Surrogate-model predictions

formula; functional; remark; ideal work of separation [J m⁻²]
Pm-3m ThRh3(100) on I4/mcm W2B(211); surrogate r2SCAN+rVV10; -; 5.4
B2 TbMg(111) on a fcc Au(111) substrate; surrogate r2SCAN+rVV10; -; 3.1
cubic NiMnSb(111) on an orthorhombic PbO(100) substrate; surrogate r2SCAN+rVV10; this method failed a lab check: work of separation; 1
fcc Pd(111) on an orthorhombic YGe₃(001) substrate; surrogate r2SCAN+rVV10; -; 3.5